Surrogate-model predictions for materials that may not exist (not simulated directly).

Calculations on the (0001) surface plane of Ga$_{3}$Ti$_{5}$O (P6$_{3}$/mcm) with ML-r2SCAN meta-GGA yield a work function of 3.46 eV.
Calculations on the (010) surface plane of IrTbB$_{4}$ (Pbam) with ML-r2SCAN meta-GGA yield a work function of 4.54 eV.
With ML-r²SCAN+rVV10, we obtain for the (101) surface of YLiSi (Pnma) a work function of 3.09 eV.
With ML-r2SCAN meta-GGA, we obtain for the (20$\bar{3}$) surface plane of NpNiTlS$_{3}$ (P2$_{1}$/m) a work function of 4.34 eV.
Calculations on the (40$\bar{1}$) surface plane of Cr$_{8}$MoV$_{2}$ (C2/m) with ML-r2SCAN meta-GGA yield a work function of 4.02 eV.
With ML-RPBE, we obtain for the (111) surface plane of RhFe$_{4}$Ta (F$\bar{4}$3m) a work function of 4.31 eV.
With ML-r2SCAN meta-GGA, we obtain for the (010) surface plane of Zn$_{4}$La (Pbam) a work function of 3.63 eV.
Calculations on the (001) surface plane of Ir$_{3}$OsBa$_{2}$B$_{4}$ (P$\bar{4}$m2) with ML-r2SCAN meta-GGA yield a work function of 1.78 eV.
With ML-r2SCAN meta-GGA, we obtain for the (110) surface plane of RhMg$_{2}$Si (Cmcm) a work function of 3.48 eV.
Calculations on the (110) surface plane of PtCuCa (Imma) with ML-r2SCAN meta-GGA yield a work function of 3.24 eV.
Calculations on the (111) surface plane of Cu3Au-type Pt$_{3}$Mg with ML-r2SCAN meta-GGA yield a work function of 4.83 eV.
With ML-r2SCAN meta-GGA, we obtain for the (310) surface plane of La$_{2}$OC (Fd$\bar{3}$m) a work function of 2.13 eV.
Calculations on the (114) surface plane of Sm$_{2}$Tc$_{4}$Ge$_{4}$W$_{3}$C$_{2}$ (I4/mmm) with ML-r2SCAN meta-GGA yield a work function of 4.10 eV.
With ML-r2SCAN meta-GGA, we obtain for the (20$\bar{1}$) surface plane of Fe$_{2}$W$_{2}$C$_{3}$ (C2/m) a work function of 4.42 eV.
Calculations on the (001) surface plane of Zn$_{2}$AuAg$_{6}$ (C2/m) with ML-r2SCAN meta-GGA yield a work function of 4.33 eV.
With ML-r²SCAN+rVV10, we obtain for the (110) surface of Si3AsS4 (Imm2) a work function of 4.96 eV.